# Machine-learning estimates

an ML model of a dielectric-dependent hybrid+SOC gives the β-(InxGa1−x)2O3 (x = 0.25)/β-(AlxGa1−x)2O3 (x = 0.75) heterojunction on β-In0.25Ga1.75O3(−201) (remark: this method failed a lab check) a valence band lineup (β-In0.5Ga1.5O3 measured from β-Al1.5Ga0.5O3) of 0.5 eV.
an ML model of a dielectric-dependent hybrid+SOC gives BiAl0.75Sc0.25O3/YAlO3 on Ba0.5Sr0.5ZrO3(001) (remark: this method failed a lab check) a valence band lineup (BiAl0.75Sc0.25O3 measured from YAlO3) of 0.7 eV.
an ML model of a dielectric-dependent hybrid+SOC predicts that the SrGeO3/KTaxNb1−xO3 (x = 0.5) heterojunction on PbTiO3(001) (remark: this method failed a lab check) has a valence band lineup (SrGeO3 measured from KTa0.5Nb0.5O3) of 0.3 eV.
an ML model of a dielectric-dependent hybrid+SOC gives the β-AlGaO3/β-Ga2O3 heterojunction on β-AlIn0.5Ga0.5O3(010) (remark: this method failed a lab check) a valence band lineup (β-AlGaO3 measured from β-Ga2O3) of 0.0 eV.
an ML model of a dielectric-dependent hybrid+SOC gives the β-AlGaO3/β-Al0.5In0.25Ga1.25O3 heterojunction on β-AlIn0.5Ga0.5O3(001) (remark: this method failed a lab check) a valence band lineup (β-AlGaO3 measured from β-Al0.5In0.25Ga1.25O3) of -0.1 eV.
an ML model of a dielectric-dependent hybrid+SOC predicts that the YScO3/SrZrO3 heterojunction on K0.5Ag0.5NbO3(001) (remark: this method failed a lab check) has a valence band lineup (YScO3 measured from SrZrO3) of 0.6 eV.
an ML model of a dielectric-dependent hybrid+SOC gives the Sr0.5Pb0.5Zr0.75Ti0.25O3/NaSbO3 heterojunction on SrTiO3(001) (remark: this method failed a lab check) a valence band lineup (Sr0.5Pb0.5Zr0.75Ti0.25O3 measured from NaSbO3) of 1.9 eV.
an ML model of a dielectric-dependent hybrid+SOC gives the NaNbO3/SrSnO3 heterojunction on KTaO3(001) (remark: this method failed a lab check) a valence band lineup (NaNbO3 measured from SrSnO3) of 0.7 eV.